Q: What does ML-r2SCAN+rVV10 give for BaCaAl (Cmcm)?
A: The predicted band gap Eg is 0.00 eV.